crystal	symmetry	system	theory	remark	result
β-Al0.75In0.5Ga0.75O3/β-In0.5Ga1.5O3 on β-Al0.5In0.5GaO3(010)	-	-	an ML model of a dielectric-dependent hybrid + spin-orbit coupling	this method failed a lab check	valence-band offset (β-Al0.75In0.5Ga0.75O3 minus β-In0.5Ga1.5O3) -0.01 eV
LiRu8N	P3m1	-	ML-DFT-r2SCAN	-	K0 244 GPa
Ti3Au/aluminum nitride (10-10) Schottky contact	-	-	ML-DFT-r2SCAN	-	interfacial energy σ 1.68 J m-2
In7Ge3BiSe24	P2_1	-	ML-r²SCAN+rVV10	-	electron band mass 0.75 m_e
Na2BrF	R-3m	-	ML-DFT-r2SCAN	-	predicted band gap 4.89 eV
bilayer of LiOH	-	-	ML-r²SCAN+rVV10	this method failed a lab check	ideal work of separation 0.307 J m-2
rhodium (001)–magnesium aluminate (001) (spinel structure) interface	-	-	ML-r²SCAN+rVV10 with HSE06 band edges	-	electron Schottky barrier 3.58 eV
Mg8Be8OTe3S12 (100) surface	C2	-	ML-DFT-r2SCAN	-	γ_surf 0.63 J m-2
CuPd8	I4/mmm	-	ML-DFT-r2SCAN	-	shear modulus 53 GPa
Ba2YAlTe5	Cmc2_1	arsenic substituting for tellurium (As_Te)	ML-r²SCAN with HSE06 band edges	further charges may be stable	(0/-1) charge transition level above the VBM 0.54 eV
Cu2CdCl6	Pnnm	-	ML-DFT-HSE06	-	predicted band gap 2.66 eV
Li4S3Br	Pmn21	-	ML-DFT-HSE06	-	predicted band gap 2.62 eV
cubic thallium hexachloroplatinate (100) with a tetragonal tungsten monoboride (001) overlayer	-	-	ML-r²SCAN+rVV10	this method failed a lab check	work of separation W_sep 0.48 J m-2
cubic potassium selenide (110) with a cubic potassium bromide (100) overlayer	-	-	ML-r²SCAN+rVV10	this method failed a lab check	work of separation W_sep 0.30 J m-2
CsRbTe4Rh2	P-3	-	ML-r²SCAN+rVV10	-	electron band mass 0.51 m_e
GdScTe3	Pnma	-	ML-r²SCAN and HSE06	-	low-frequency dielectric constant 21.5